ML estimates for possibly hypothetical materials (not simulated directly):

Task: estimate the ML-r²SCAN+rVV10 result for Bi10Sr11 in I4/mmm.
Answer: predicted band gap 0.0 eV

Q: What does ML-DFT-r2SCAN give for OsLi in Pm-3m?
A: The shear modulus is 64 GPa.

Task: estimate the ML-r²SCAN with HSE06 band edges result for Ge(111) covered by Ti5Ge3 (remark: this method failed a lab check).
Answer: electron barrier 0.6 eV

Task: estimate the ML-DFT-r2SCAN result for ScTaO4 in I-4m2.
Answer: static dielectric constant 28

Q: What does ML-r²SCAN with HSE06's shift give for amorphous Si66Mg19Y11Al4 oxynitride with 20% N (remark: a learned potential made the glass; this method failed a lab check)?
A: The predicted Tauc gap is 5.5 eV.

Task: estimate the ML-DFT-r2SCAN result for KO3 in I4/mcm.
Answer: hole mass 10 m_e

Q: What does ML-r²SCAN+rVV10 give for amorphous As12Se59Te29 (remark: a learned potential made the glass)?
A: The Young's modulus is 15 GPa.

Q: What does an ML model of the study of adsorption in HSE06+D4 (starting from r²SCAN+rVV10's structures) give for Al3Ru4Mo (101) in P4/mmm?
A: The adsorption energy of O by HSE06+D4 is -1.1 eV.

Q: What does ML-DFT-r2SCAN give for CuNi3Er4 in Pmm2?
A: The phonon-limited resistivity at 300 K is 28 μΩ cm.

Task: estimate the ML-DFT-r2SCAN result for RuSi (111) in Pm-3m.
Answer: work function 4.8 eV

Q: What does ML-r²SCAN+rVV10 give for amorphous Hf64Ba36 oxide (remark: a learned potential made the glass)?
A: The formation energy is -3.6 eV/atom.

Q: What does ML-DFT-r2SCAN give for Zn2Ni5Si in Cmmm?
A: The plasma frequency is 3.6 eV.

Q: What does ML-r²SCAN+rVV10 give for the (001) surface of Bi2TeO6 in P21212 (from the bulk band edges)?
A: The ionization energy is 6.3 eV.

Q: What does ML-DFT-r2SCAN give for La2MgNi9 in R3m?
A: The bulk modulus is 130 GPa.

Task: estimate the ML-DD-RSH-CAM result for a vacancy on the Te sublattice (VTe) in Cu2LiCs3Te2S in Cmcm (remark: further charges may be stable).
Answer: transition level above valence band (0/-1) 3.2 eV

Q: What does ML-r²SCAN with HSE06 band edges give for a N atom occupying a S lattice site (NS) in GeS2O6 in P21/c (remark: further charges may be stable)?
A: The transition level above valence band (0/-1) is 2.8 eV.